README: all listed values are machine-learned estimates of what the stated method would give and should not be cited as calculations or measurements. Some random noise has been added.

ML-estimated r2SCAN puts the segregation energy for the Ta/Si(001) interface with S at a site normally held by Si (remark: an idealized interface) at about -2.14 eV.
For the nearest-neighbour configuration of an added Zn atom on top of the layer and P substituting for S in monolayer MoS2, the pair binding strength (energy by which the neutral pair lies below its separate neutral constituents) expected from ML-estimated HSE06 is 2.3 eV.
Based on ML-estimated HSE06, the binding energy (drop in energy from two distant neutral defects to one neutral pair) for the Zn_Mo substitutional defect and a single Nb atom replacing Mo in adjacent positions in the monolayer MoSe2 lattice is estimated at about 0.82 eV.
Next is an empty O lattice site and the Cu-on-La substitution on neighbouring sites in rhombohedral LaAlO3, where ML-estimated HSE06 puts the binding energy (drop in energy from two distant neutral defects to one neutral pair) at about 5.5 eV.
